Sr3Co2IrO9 (C2, #5) was studied in ML-r2SCAN+U+rVV10, where its bulk modulus equals 140 GPa.
CsKMgF4 (I4mm, #107) was studied in ML-r²SCAN, where its E_form equals -3.35 eV per atom.
Within ML-r²SCAN, KSmCoO3 (C2/m, #12) (remark: without LO-TO splitting) is found to have a highest Γ-point phonon frequency of 625 cm-1.
Zn2V2O7 (C2/c) was studied in ML-HSE, where its electronic dielectric constant equals 3.77.